Surrogate-model predictions

ML-HSE06 gives the N_Ge-Zn_Ge complex in diamond-cubic Ge [Fd-3m] a neutral complex dissociation energy of 1.72 eV. surrogate HSE06 predicts that a complex of a Fe_Si substitution and Zn replacing a Si atom in c-Si has a pair binding energy (Fe_Si(+1) + Zn_Si(0) → Fe_Si–Zn_Si(+1)) of 1.23 eV. surrogate HSE06 gives the Na_Ca substitutional defect adjacent to a single Ni interstitial in CaF2 [Fm-3m] an energy lowering upon pairing, Na_Ca(0) + Ni_i(+2) → Na_Ca–Ni_i(+2) of 1.7 eV. ML-predicted HSE06 gives Ge on Ga's site next to Li on In's site in crystalline InGaZnO4, with Ga and Zn ordered in rows a stabilization energy of the pair in Ge_Ga(+1) + Li_In(+1) → Ge_Ga–Li_In(+2) of -0.15 eV. ML-estimated HSE06 predicts that the Cl_O-Si_Y pair in bixbyite Y2O3 (remark: shallow levels aren't counted) has a transition level for -1/-2 relative to the VBM of 5.08 eV. ML-r2SCAN predicts that vacancy-mediated In_Zn (V_Zn partner) in the -1 charge state in zinc-blende ZnSe has a migration barrier of 1.58 eV. ML-predicted HSE06 predicts that the Na-on-Al substitution as a nearest neighbour of C at a site normally held by N in wurtzite AlN has a fixed-charge binding energy (q = +5) of 5.07 eV. ML-estimated HSE06 predicts that calcium substituting for gallium next to magnesium on the gallium site in zinc-blende GaAs [F-43m] has a complex binding energy for total charge -1 of -0.01 eV. ML-HSE06 gives a sodium interstitial beside a Mn_Ga substitution in zinc-blende GaP a binding energy (positive if they attract) (Fermi level at mid-gap) of 0.57 eV. ML-HSE06 predicts that F on N's site next to Se on N's site in bulk hexagonal BN has an energy gain upon F_N(-1) + Se_N(0) → F_N–Se_N(-1) of 2.61 eV. ML-predicted HSE06 gives the F_O-Ni_i pair in β-Ga2O3 (remark: shallow levels aren't counted) a E(+3/+2) − E_VBM of 2.03 eV. estimated r2SCAN gives C-site Sn with an adjacent C vacancy in rock-salt TiC a migration barrier of 5.82 eV. ML-estimated r2SCAN predicts that N_i carrying total charge -3 in zinc-blende ZnTe has a migration barrier of 1.32 eV. estimated HSE06 gives a complex of substitutional Ga on the Al sublattice and the As vacancy in zinc-blende AlAs [F-43m] (remark: shallow levels aren't counted) an energy of the 0/-1 transition below the conduction band bottom of 0.74 eV. estimated HSE06 predicts that interstitial Cr next to interstitial In in cubic InP [F-43m] (remark: shallow levels aren't counted) has an energy of the +2/+1 transition above the valence band top of 0.66 eV. ML-HSE06 gives a Cl_C substitution next to O at a C site in diamond a complex binding energy for total charge +3 of 2.96 eV. surrogate HSE06 predicts that Li substituting for Cd and a single Fe atom replacing Cd on neighbouring sites in zinc-blende CdTe [F-43m] has a pair binding energy (Fe_Cd(0) + Li_Cd(-1) → Fe_Cd–Li_Cd(-1)) of 0.02 eV. ML-estimated r2SCAN predicts that mobile interstitial Ga [+1] in wurtzite ZnO has a migration barrier of 0.85 eV. ML-estimated HSE06 gives a complex of a single W atom replacing Hf and W on the Hf sublattice at nearest-neighbour separation in monoclinic HfO2 (remark: shallow levels aren't counted) a +4/+3 ionization level above the VBM of 2.34 eV. surrogate HSE06 gives Ta on La's site next to Zr on La's site in rhombohedral LaAlO3 [R-3c] a binding energy (positive if they attract) (Ta_La(-1) + Zr_La(0) → Ta_La–Zr_La(-1)) of 0.43 eV. ML-HSE06 gives the 1NN complex of the Sn_C substitutional defect with the C vacancy in 3C-SiC [F-43m] a binding energy (positive if they attract) (Sn_C(0) + v_C(+2) → Sn_C–v_C(+2)) of 1.91 eV. surrogate HSE06 gives C on O's site next to interstitial Li in rock-salt MgO (remark: shallow levels aren't counted) a transition level above valence band (+5/+3) of 1.32 eV. ML-r2SCAN gives interstitially diffusing Zr in the +4 charge state in La2O3 (hexagonal) a migration barrier of 1.93 eV. estimated HSE06 predicts that substitutional Be on the Al site immediately neighbouring a single C atom replacing O in α-Al2O3 has a pair binding energy at total charge +1 of 2.03 eV. estimated HSE06 predicts that the first-neighbour pair formed by interstitial Cu and a single S atom replacing O in bixbyite In2O3 (remark: shallow levels aren't counted) has an energy of the +6/+4 transition below the conduction band bottom of 2.41 eV. ML-estimated HSE06 predicts that the nearest-neighbour configuration of C at an interstitial site and Be at an interstitial site in zinc-blende SiGe (an ordered alloy) has a neutral complex dissociation energy of 1.83 eV. ML-predicted HSE06 gives one Se atom in place of a host O atom with the Se_O substitutional defect as its nearest neighbour in orthorhombic Si2N2O a charge-conserving binding energy for Se_O(+1) + Se_O(+1) → Se_O–Se_O(+2) of 0.37 eV. ML-HSE06 predicts that Fe occupying one Ti site and Fe at a site normally held by Ti on neighbouring sites in tetragonal SrTiO3 [I4/mcm] has an energy gain upon Fe_Ti(-1) + Fe_Ti(+1) → Fe_Ti–Fe_Ti(0) of 0.18 eV. surrogate HSE06 gives the Re interstitial [+1] in Si3N4 [P63/m] (β-phase) a kinetic barrier to long-range diffusion of 0.93 eV. surrogate HSE06 gives a nearest-neighbor pair of a Na_i interstitial and a vacant Si site in quartz (SiO2) [P3221] (remark: shallow levels aren't counted) a +1/0 level below the conduction band minimum of 5.64 eV. ML-predicted HSE06 gives Sc occupying one Ti site with one S atom in place of a host O atom as its nearest neighbour in anatase TiO2 a neutral-state association energy of 1.05 eV. ML-HSE06 predicts that the C-on-S substitution next to Mo at a site normally held by W in bulk 2H-WS2 has an energy lowering upon pairing, C_S(-1) + Mo_W(0) → C_S–Mo_W(-1) of -0.07 eV.